Formula & Symmetry & Theory & Shear modulus [GPa] \\
\hline
Ba2ZnGa4Si3 & #115 & ML-DFT-r2SCAN & 32.8 \\